# Output of a DFT surrogate for real and hypothetical materials

We ran ML-DFT-r2SCAN on Al$_3$Fe$_3$Mn$_2$ (Cm) and found that its ω$_p$ is 2.63 eV.